| formula | method | remark | gravimetric density [g cm⁻³] |
|---|---|---|---|
| a-Zn-Sc-O (cation ratio Zn:Sc = 57:43) | ML-r²SCAN+rVV10 | a learned potential made the glass | 4.75 |